Surrogate-model predictions for known or invented materials (not simulated directly)

formula	symmetry	theory	highest infrared intensity among the vibrational modes [km/mol]
Sr₆TiCr(ScO₃)₆	P1̄	ML-r²SCAN+U and HSE06	3527